Surrogate-model predictions

Task: estimate the ML-estimated HSE06 result for a nearest-neighbor pair of Sr at a Hf site and Re replacing a Hf atom in monoclinic HfO2 (P21/c) (remark: shallow levels aren't counted).
Answer: (+3/+1) level measured from the valence band maximum 0.48 eV